None of the values below was calculated or measured; each is a machine-learned estimate of what the named method would yield. Some random noise has been added.

ML-hybrid DFT (HSE06) puts the binding energy Eb (energy released on pairing) for neutral defects for Cl on Ge's site next to interstitial Hf in diamond-cubic Ge (Fd-3m) at 2.54 eV.
According to ML-DFT (r2SCAN), the film-substrate work of separation (including relaxation, with the impurity remaining on the surface where it is more stable) for the Al(111)/B-terminated HfB₂(0001) stack with 5.0 atoms/nm² of C between the layers (remark: not checked against measurements) equals 2.2 J m⁻².
The entry for Co on Ge's site next to interstitial Na in diamond-cubic Ge (Fd-3m) records the ML-hybrid DFT (HSE06) binding energy (positive if they attract) (between neutral defects) as 1.2 eV.
In the case of W(110) on La₂SiO₅(-101) with N at 1/2 monolayer coverage trapped beneath the film (remark: not checked against measurements), the work of separation after relaxation from ML-DFT (r2SCAN) is 0.7 J m⁻².
At the ML-DFT (r2SCAN) level, the energy of segregation (dopant at the optimal interface site minus dopant in the semiconductor) for a single Cr interstitial at the interface between Rh₂Si and Si(111) (remark: an idealized interface) is -1.39 eV.
If ML-hybrid DFT (HSE06) is used for H_O–B_i in baddeleyite (zirconium oxide), the resulting pairing energy (neutral defects, energy cost of separating the pair) is about 1.1 eV.
Turning to the NiAl(110)/LiAlO₂(100) junction incorporating O at a coverage of 0.23 ML (remark: not checked against measurements), the ML-DFT (r2SCAN) relaxed film-substrate work of separation amounts to 0.30 J m⁻².
Our ML-hybrid DFT (HSE06) estimate of the E_bind (neutral pair from neutral constituents, > 0 is attractive) for the As-P pair (As_O–P_Si) in zircon-type HfSiO4 is 4.0 eV.
Evaluating the binding energy (positive if they attract) (between neutral defects) for Al on Zr's site next to interstitial Na in ZrSiO4 (I41/amd) with ML-hybrid DFT (HSE06) gives about 6.0 eV.
If ML-hybrid DFT (HSE06) is used for a defect pair of chromium on the zinc site and tellurium on the sulfur site in zincblende ZnS (F-43m, no. 216), the resulting binding energy E_b for neutral defects (positive if bound) is about 0.3 eV.
System: N substituting for Si at the buried interface of Y₂O₃-covered SiGe(001) (remark: an idealized interface; a learned potential made the glass); functional: ML-DFT (r2SCAN); segregation energy (energy change on moving the dopant from inside the semiconductor to its most stable interface site): -2.28 eV.
Checked the ML-DFT (r2SCAN) best-site segregation energy for the Bi-on-Si substitution in the interfacial region of TaV₂/Si(110) (remark: an idealized interface) and got about -1.08 eV.
According to ML-hybrid DFT (HSE06), the interstitial binding energy (relative to the existing neutral cluster and a distant neutral interstitial, positive if bound) for interstitial Ag bound to a vacancy whose nearest neighbours include three B in diamond cubic Si equals 4.2 eV.
With the ML-DFT (r2SCAN) functional, the interface segregation energy (referenced to the dopant inside the semiconductor, negative if the best interface site attracts it) for one Fe atom in an interstitial position at the boundary between Si(001) and a film of Al₂Hf₂O₇ (remark: an idealized interface; a learned potential made the glass) works out to -0.5 eV.
